ML-r²SCAN+rVV10 shifted to the HSE06 gap predicts that Si13H13VO5 (space group Amm2) has a birefringence in the long-wavelength limit of 0.126.
ML-r²SCAN shifted to the HSE06 gap predicts that MoNaO<sub>4</sub> (space group P2/c) has a birefringence in the long-wavelength limit of 0.238.
ML-r²SCAN+rVV10 shifted to the HSE06 gap gives InKCsFrBr<sub>6</sub> (space group P2<sub>1</sub>/m) a birefringence in the long-wavelength limit of 0.0089.
ML-r²SCAN+rVV10 shifted to the HSE06 gap predicts that ZnB₂H₆ (space group #72) has a birefringence in the long-wavelength limit of 0.135.
ML-r²SCAN shifted to the HSE06 gap gives MgK<sub>2</sub>CsF<sub>5</sub> (space group Immm) a birefringence in the long-wavelength limit of 0.0054.
ML-r²SCAN+rVV10 shifted to the HSE06 gap gives BiCa<sub>2</sub>BaAs (space group P4mm) a birefringence in the long-wavelength limit of 0.048.
ML-r²SCAN+rVV10 shifted to the HSE06 gap gives C<sub>9</sub>H<sub>8</sub>HfO<sub>6</sub> (space group P2<sub>1</sub>) a birefringence in the long-wavelength limit of 0.140.
ML-r²SCAN+U shifted to the HSE06 gap predicts that Ac2AlInO6 (space group C2/m) has a birefringence in the long-wavelength limit of 0.0224.
ML-r²SCAN+rVV10 shifted to the HSE06 gap gives TaCsSiS<sub>5</sub> (space group P-1) a birefringence in the long-wavelength limit of 0.57.
ML-r²SCAN shifted to the HSE06 gap gives NZP-type CaTi<sub>4</sub>P<sub>6</sub>O<sub>24</sub> a birefringence in the long-wavelength limit of 0.0109.
ML-r²SCAN shifted to the HSE06 gap gives TaAlBaO<sub>5</sub> (space group C2/c) a birefringence in the long-wavelength limit of 0.040.
ML-r²SCAN+U shifted to the HSE06 gap predicts that V<sub>4</sub>Mn<sub>5</sub>O<sub>12</sub> (space group C2/c) has a birefringence in the long-wavelength limit of 0.205.
ML-r²SCAN shifted to the HSE06 gap gives ScAgOS (space group Pcca) a birefringence in the long-wavelength limit of 0.084.
ML-r²SCAN+U shifted to the HSE06 gap gives Ca8Co4Ru4S3O21 (space group F222) a birefringence in the long-wavelength limit of 0.126.
ML-r²SCAN+U shifted to the HSE06 gap predicts that In<sub>3</sub>MnNa<sub>3</sub>Se<sub>8</sub> (space group R-3m) has a birefringence in the long-wavelength limit of 0.34.
ML-r²SCAN+rVV10 shifted to the HSE06 gap gives CaMg5Sb4 (space group P-3m1) a birefringence in the long-wavelength limit of 0.092.
ML-r²SCAN+rVV10 shifted to the HSE06 gap gives Na<sub>2</sub>AgAs (space group Pmmn) a birefringence in the long-wavelength limit of 1.07.
ML-r²SCAN shifted to the HSE06 gap predicts that Mo<sub>2</sub>BiCsO<sub>8</sub> (space group P2/c) has a birefringence in the long-wavelength limit of 0.073.
ML-r²SCAN+rVV10 shifted to the HSE06 gap predicts that Zn<sub>2</sub>HgRb<sub>2</sub>Se<sub>4</sub> (space group C2/m) has a birefringence in the long-wavelength limit of 0.161.
ML-r²SCAN shifted to the HSE06 gap gives MoTiSc<sub>2</sub>Se<sub>4</sub>O<sub>4</sub> (space group P-1) a birefringence in the long-wavelength limit of 1.04.
ML-r²SCAN+U+rVV10 shifted to the HSE06 gap predicts that MnPbNa<sub>2</sub>F<sub>6</sub> (space group R3m) has a birefringence in the long-wavelength limit of 0.0092.
ML-r²SCAN+U shifted to the HSE06 gap predicts that MnTaCa<sub>3</sub>O<sub>6</sub> (space group R-3c) has a birefringence in the long-wavelength limit of 0.089.
ML-r²SCAN+U shifted to the HSE06 gap predicts that Fe<sub>3</sub>TlMg<sub>2</sub>O<sub>6</sub> (space group R-3) has a birefringence in the long-wavelength limit of 0.130.
ML-r²SCAN+rVV10 shifted to the HSE06 gap predicts that Ga2TeH9C12O4 (space group P-1) has a birefringence in the long-wavelength limit of 0.41.
ML-r²SCAN+U shifted to the HSE06 gap gives PaZrO<sub>4</sub> (space group Cm) a birefringence in the long-wavelength limit of 0.36.
ML-r²SCAN+rVV10 shifted to the HSE06 gap predicts that NaCuCl3 (space group P6222) has a birefringence in the long-wavelength limit of 0.143.
ML-r²SCAN+rVV10 shifted to the HSE06 gap gives Tl<sub>2</sub>GeBr<sub>4</sub> (space group P4<sub>1</sub>) a birefringence in the long-wavelength limit of 0.038.
ML-r²SCAN+rVV10 shifted to the HSE06 gap gives ZnCsBr<sub>3</sub> (space group C2/m) a birefringence in the long-wavelength limit of 0.039.
ML-r²SCAN+U shifted to the HSE06 gap gives In<sub>3</sub>MgO<sub>4</sub>F<sub>4</sub> (space group Pm) a birefringence in the long-wavelength limit of 0.187.
ML-r²SCAN shifted to the HSE06 gap gives KAs<sub>2</sub>Se<sub>3</sub> (space group R-3m) a birefringence in the long-wavelength limit of 0.57.
ML-r²SCAN+rVV10 shifted to the HSE06 gap gives SnRb<sub>2</sub>Br<sub>4</sub>F<sub>2</sub> (space group C2/m) a birefringence in the long-wavelength limit of 0.116.
ML-r²SCAN shifted to the HSE06 gap gives HgAg<sub>2</sub>BaTeBr<sub>4</sub> (space group Pc) a birefringence in the long-wavelength limit of 0.192.